Surrogate-model predictions

formula  symmetry  case  method  result
rutile GeO2  -  1NN complex of a single O atom replacing Ge with an interstitial C atom  ML-HSE06  complex binding energy, O_Ge(0) + C_i(+4) → O_Ge–C_i(+4) 2.93 eV
bulk hexagonal BN  -  nearest-neighbor pair of an extra, interstitial Ni atom and an extra, interstitial H atom  ML-HSE06  energy lowering upon pairing, H_i(+1) + Ni_i(+1) → H_i–Ni_i(+2) -1.01 eV
zinc-blende SiGe  -  complex of a single S atom replacing Si and As on the Si sublattice at nearest-neighbour separation, an ordered alloy  estimated HSE06  fixed-charge binding energy (q = 0) 0.31 eV
zinc-blende InP  F-43m  nearest-neighbor pair of an oxygen atom at an interstitial site and niobium substituting for indium  ML-estimated HSE06  binding energy of the 0 complex 0.35 eV
rock-salt MgO  -  In substituting for Mg as a nearest neighbour of Ga at a site normally held by Mg  surrogate HSE06  binding energy when E_F lies at the conduction band's bottom 0.26 eV
monoclinic ZrO2  -  extra Cl atom between lattice sites with interstitial Na as its nearest neighbour  ML-HSE06  binding energy (positive if they attract) (Cl_i(0) + Na_i(+1) → Cl_i–Na_i(+1)) 0.25 eV
2H-MoS2  P63/mmc  Hf substituting for Mo paired with Li substituting for Mo  ML-estimated HSE06  binding energy of the pair in charge state -2 0.64 eV
wurtzite AlN  P63mc  C_i defect immediately neighbouring Ga at a site normally held by Al  estimated HSE06  binding energy (positive if they attract) (Ga_Al(0) + C_i(-1) → Ga_Al–C_i(-1)) 0.15 eV
4H-SiC  -  Mn_C-Be_i complex  ML-HSE06  binding energy at E_F = the valence band's top -0.96 eV
alpha-Al2O3  R-3c  nearest-neighbour pair of In on the Al sublattice and a single Mg atom replacing Al  surrogate HSE06  binding energy (attraction positive) for In_Al(-2) + Mg_Al(-1) → In_Al–Mg_Al(-3) -0.68 eV
tetragonal SrTiO3  -  Mg on Ti's site next to P on Ti's site  estimated HSE06  binding energy (positive if they attract) (between neutral defects) 2.52 eV
wurtzite GaN  P63mc  Fe_Ga-P_Ga pair  ML-HSE06  Fermi-level-dependent binding energy at the valence band's top 0.06 eV
wurtzite ZnO  -  Nb substituting for Zn paired with In at a site normally held by Zn at nearest-neighbour distance  surrogate HSE06  energy lowering upon pairing, In_Zn(+1) + Nb_Zn(+1) → In_Zn–Nb_Zn(+2) -0.4 eV
monoclinic HfO2  -  C_O-Mn_Hf pair  surrogate HSE06  binding energy (positive if they attract) (C_O(+3) + Mn_Hf(-1) → C_O–Mn_Hf(+2)) 3.22 eV
anatase TiO2  I41/amd  interstitial N beside a F atom occupying an O site  ML-HSE06  binding energy of the pair in charge state +3 -0.12 eV
α-SnO  P4/nmm  Na on Sn's site next to Ti on Sn's site  ML-estimated HSE06  binding energy (positive if they attract) (Na_Sn(-1) + Ti_Sn(0) → Na_Sn–Ti_Sn(-1)) 0.02 eV